# Neural-network predictions for possibly hypothetical materials (not first-principles results)

Formula	Symmetry	System	Method	Remark	Result
Ti2Ga3Ni2Bi6Pd	P-31m, trigonal	-	ML-r2SCAN meta-GGA	-	resistivity at 300 K 59 μΩ cm
Sr2AlO3Br	P2_1/c, monoclinic	-	ML-HSE06 hybrid DFT	-	electronic permittivity 3.01
Ag2Pt	Pnma	(102) surface	ML-r2SCAN+rVV10	-	surface energy 1.55 J/m2
melt-quenched amorphous Ni36B37P27	-	-	ML-r2SCAN meta-GGA	a learned potential made the glass	density 5.29 g/cm³
Ba3Ca3Mo2N8	P2_12_12_1, orthorhombic	-	ML-r2SCAN meta-GGA	-	hole mass 9.2 m_e
SmFe2Ga8(201) surface	Pbam, orthorhombic	-	ML-r2SCAN meta-GGA	-	work function 4.17 eV
SiO2(101) (I-42d)/Ba2BiSbO6(10-11) (R-3) heterostructure	-	-	ML-r2SCAN+rVV10 with HSE06 band edges	-	valence offset (film less substrate) -4.48 eV
Co4In13(001) surface	C2/m, monoclinic	-	ML-RPBE	-	adsorption energy of HCOO by RPBE -1.02 eV
LaMg(100) (Pm-3m)/Na2PtO2(001) (Immm)	-	-	ML-r2SCAN+rVV10 with HSE06 band edges	this method failed a lab check	electron barrier 0.76 eV
Ir3W3Sb4	Im-3m	-	ML-r2SCAN meta-GGA	-	formation energy 0.12 eV/atom
melt-quenched amorphous 83SnO2–11ZnO–6TeO2 (mol%)	-	-	ML-r2SCAN+rVV10	a learned potential made the glass	formation energy -1.71 eV/atom
Be3Bi2P4	C2/c, monoclinic	paired Be-on-P and P-on-Be antisites, charge: 0	ML-r2SCAN meta-GGA	-	energy to exchange two nearby atoms 2.18 eV